| crystal | symmetry | functional | isochoric specific heat at 298 K [J/(g K)] |
|---|---|---|---|
| In2MgVO6 | P21/c | ML-r2SCAN+U | 0.48 |
| CuNi2O3 | C2/m, monoclinic | ML-r2SCAN+U | 0.53 |
| Al16Pt7Zr6 | Fm-3m, cubic | ML-DFT (r2SCAN) | 0.28 |
| Mo2OS3 | P-6m2, hexagonal | ML-r2SCAN+rVV10 | 0.40 |
| As4Ca3In2 | C2/c, monoclinic | ML-DFT (r2SCAN) | 0.33 |
| F6InW | R-3, rhombohedral | ML-r2SCAN+U | 0.41 |
| Rh3S2 | Cmcm, orthorhombic | ML-DFT (r2SCAN) | 0.30 |
| FeO3Pm | R3c, rhombohedral | ML-r2SCAN+U | 0.41 |
| Ba6MgS9Zn2 | C2, monoclinic | ML-r2SCAN+rVV10 | 0.33 |
| Ba2Y2O2Se3 | P-1 | ML-DFT (r2SCAN) | 0.29 |
| BaNd2O4 | P3_121, trigonal | ML-DFT (r2SCAN) | 0.31 |
| Al2Sb4SiZn | I-42m, tetragonal | ML-r2SCAN+rVV10 | 0.29 |